According to ML-r2SCAN+rVV10 with HSE06 band edges, Fm-3m AgBr(100) on F-43m BP(100) has a valence band step from BP to AgBr of -0.45 eV.